In place of calculations or measurements, all entries below give a machine-learned model's estimate of what the named method would yield. Some random noise has been added.

The value we adopt for the estimated HSE06 binding energy (positive if they attract) (between neutral defects) of the Bi-Pd pair (Bi$_{\mathrm{Si}}$–Pd$_{\mathrm{i}}$) in Si is 0.3 eV.
Checked the estimated r²SCAN segregation energy for the Sb/Si(110) heterointerface hosting Ni at an interstitial site (remark: an idealized interface) and got 0.1 eV.
For a single Cl adatom next to substitutional Au on the Mo site in single-layer MoSe2, the estimated HSE06 binding energy (neutral pair relative to its separate neutral parts, positive if bound) is about 1.0 eV.
Estimated HSE06 puts the binding energy (neutral pair from neutral constituents, isolated defects minus complex) for Au on Ge's site next to S on Si's site in zinc-blende SiGe (F-43m, an ordered alloy) at 1.7 eV.
Q: What is the estimated r²SCAN energy of segregation (dopant at the optimal interface site minus dopant in the semiconductor) for one Zr atom in an interstitial position at the plane of contact between SiO2 and Si(100) (remark: an idealized interface; a learned potential made the glass)? A: -0.3 eV.
With estimated HSE06, the binding energy for neutral pair from neutral constituents (positive means attraction) for N on Ge's site next to Pd on Ge's site in zinc-blende SiGe (F-43m, an ordered alloy) is 1.2 eV.
The value we adopt for the estimated HSE06 complex binding energy (energy cost of separating the pair) for neutral defects of the Li-Fe pair (Li_i–Fe_Ge) in diamond-cubic Ge is 1.32 eV.
Estimated HSE06 predicts the binding energy (positive if they attract) (between neutral defects) for a Mo-for-Ti substitution paired with an Au interstitial defect (Mo(Ti)–Au(i)) in anatase titanium dioxide to be about 0.26 eV.
In the case of a vacancy with two Al on neighbouring lattice sites in diamond cubic elemental silicon (Fd-3m) with Co at an interstitial site attached, the trap binding energy (last interstitial only, all species neutral, positive if trapped) from estimated HSE06 is about 2.5 eV.
The estimated r2SCAN+rVV10 result for the relaxed separation work (lower of the values for leaving the impurity on the film or on the substrate) of LaOBr(001) (matlockite structure) covered first with a sheet density of 4.4e14 Cl atoms per cm² and then with Sb(0001) (remark: this method failed a lab check: a work of adhesion's change between two substrates) is about 0.2 J m⁻².
As for N occupying one Si site at the Al/Si(111) interface (remark: an idealized interface), the segregation energy (energy change on moving the dopant from inside the semiconductor to its most stable interface site) with estimated r²SCAN comes out at about -1.4 eV.
The estimated r²SCAN data give the segregation energy (negative when the best interface site is more stable than a site inside the semiconductor) for an extra N atom between lattice sites in the interfacial region of Hf2Ga/SiGe(100) (remark: an idealized interface) as -3.20 eV.
For a single Ru interstitial at the interface that Si(100) forms with Ni2B (remark: an idealized interface), estimated r²SCAN gives the dopant segregation energy (best interface site relative to the semiconductor interior, negative if the interface is preferred) as about -1.44 eV.
